Calculated results with some random noise added

[approximate HSE] SiC (P63mc), O migration by the vacancy mechanism, 4H, on C's site, paired with a vacancy of C, charge 0: migration energy barrier Em parallel to the (0 0 1) plane = 3.66 eV
[approximate HSE] baddeleyite (ZrO₂), yttrium-vacancy pair (Y_Zr–V_O): (0/-) charge transition level above the VBM = 4.24 eV